Estimates, from a fitted model

Columns: ML-estimated static dielectric constant; ML-estimated band gap E_g [eV]; ML-estimated average atomic volume [Å³]; ML-estimated coefficient of linear thermal expansion [10⁻⁶ K⁻¹]
cubic Pb0.68Sn0.32Se (Fm-3m, cubic): 308, 0.07, 28.4, 20
FeRh2S4: 19.6, 0.63, 17.10, 10
Ba2Mn(RuO4)2: 18.5, 0.70, 13.91, 10
ZnHfO3: 20.2, 5.14, 11.45, 7.9
MgTa2Cd3O9: 22.9, 3.99, 12.06, 9
trigonal Ta4Ca4NiO15 (P-3m1, trigonal): 27.9, 3.93, 12.24, 9
Ca3YNb3O12 (R-3): 27.0, 4.28, 12.66, 10
monoclinic AlWN3 (C2/c, monoclinic): 12.4, 2.54, 12.78, 6.2
CsTaO3: 127, 3.86, 17.42, 13
Sr2EuNbO6: 31.5, 3.46, 14.32, 8
Ca3Si2CuO8: 8.5, 3.32, 12.65, 7.7
CaLaFeO4: 27.0, 2.48, 13.04, 11
CoTi0.8Ni0.2O3: 18.5, 2.13, 10.25, 10
PdMoO4 (C2/c): 9.1, 1.66, 13.77, 11
BeAlSnO4(OH): 9.3, 5.15, 9.21, 7.1
LiBiMoWO8: 29.7, 3.03, 12.96, 12
BeGaSiO4(OH): 7.0, 6.77, 9.18, 6.5
Ga2Ag10SnSe10: 13.2, 1.17, 23.3, 16
Sr12MoAs6O30: 11.0, 3.86, 15.39, 12
La1.99Eu0.01O2Se: 15.6, 3.75, 20.4, 11
HfTeH2O6: 14.8, 3.90, 10.53, 9
Mg0.84Fe0.16O: 10.5, 3.48, 9.56, 11
Mg0.72Be0.28O: 9.6, 7.98, 8.77, 10
Ba2Mg0.9Zn0.1WO6: 18.7, 3.64, 13.33, 10